These calculated values have been blurred a little, so none is exact

[approximate r2SCAN] SiC [P63mc], vacancy-mediated N diffusion, 4H, on C's site, paired with a vacancy of C, charge +2, unpaired electrons: 1: energy barrier for diffusion (excluding formation) (within the (0 0 1) plane) = 4.35 eV